| compound | method | remark | result |
|---|---|---|---|
| a-Se26B13Te43S18 | ML-r²SCAN+rVV10 | a learned potential made the glass | Young's modulus 18 GPa |
| ScAu on AlGaN2(10-10) | ML-r²SCAN with HSE06 band edges | this method failed a lab check | electron injection barrier 1.5 eV |